Values estimated by a neural network for known or invented materials (not calculations):

At the ML-DFT-r2SCAN level, Sc2CoNi13Pt9Rh6 (C2/m, #12) shows a ρλ product along the least favorable axis of 15 ×10⁻¹⁶ Ω m².
According to ML-DFT-r2SCAN, Sr2AgPt4Sn3 (P-4m2, #115) has a ρλ product along the least favorable axis of 27 ×10⁻¹⁶ Ω m².